the cubic BaSe (100)/orthorhombic MgB₇ (010) heterojunction was studied in ML-r²SCAN+rVV10 with HSE06 band edges, where its VBM of BaSe relative to MgB₇ equals -1.2 eV.
Within ML-r²SCAN+rVV10 with HSE06 band edges, the tetragonal LuVO₄ (100)/cubic antiperovskite Sr₃BiN (100) heterojunction is found to have a VBM of LuVO₄ relative to Sr₃BiN of -4.2 eV.
the tetragonal BaWO₄ (001)/orthorhombic Y₃TaO₇ (010) heterojunction was studied in ML-r²SCAN+rVV10 with HSE06 band edges, where its VBM of BaWO₄ relative to Y₃TaO₇ equals -1.7 eV.
the tetragonal Ca₃BN₃ (110)/cubic GaN (110) heterojunction was studied in ML-r²SCAN+rVV10 with HSE06 band edges, where its VBM of Ca₃BN₃ relative to GaN equals 1.3 eV.
Within ML-r²SCAN+rVV10 with HSE06 band edges, the cubic CaSe (100)/trirutile MgSb₂O₆ (001) heterojunction is found to have a VBM of CaSe relative to MgSb₂O₆ of 1.8 eV.
the cubic AlP (110)/cubic Rb₂TeCl₆ (111) heterojunction, coincidence cell 2 was studied in ML-r²SCAN+rVV10 with HSE06 band edges, where its VBM of AlP relative to Rb₂TeCl₆ equals 1.4 eV.
the cubic FeSi (110)/M'-type GdTaO₄ (010) heterojunction was studied in ML-r²SCAN+rVV10 with HSE06 band edges (remark: 4f levels left out), where its VBM of FeSi relative to GdTaO₄ equals 3.7 eV.
the orthorhombic P (010)/trigonal SiO₂ (101̄1) heterojunction, coincidence cell 2 was studied in ML-r²SCAN+rVV10 with HSE06 band edges, where its VBM of P relative to SiO₂ equals 4.8 eV.
Within ML-r²SCAN+rVV10 with HSE06 band edges, the tetragonal BAsO₄ (100)/cubic InP (110) heterojunction is found to have a VBM of BAsO₄ relative to InP of -5.0 eV.
the cubic OsSi (100)/tetragonal Si₃Ge (110) [diamond structure (100)] heterojunction was studied in ML-r²SCAN+rVV10 with HSE06 band edges, where its VBM of OsSi relative to Si₃Ge equals 0.2 eV.
Within ML-r²SCAN+rVV10 with HSE06 band edges, the orthorhombic Zn₂SnO₄ (001) [spinel (100)]/tetragonal BaAu₂O₄ (112) heterojunction is found to have a VBM of Zn₂SnO₄ relative to BaAu₂O₄ of -0.3 eV.
the chalcopyrite MgGeAs₂ (100)/cubic InP (100) heterojunction was studied in ML-r²SCAN+rVV10 with HSE06 band edges, where its VBM of MgGeAs₂ relative to InP equals 0.2 eV.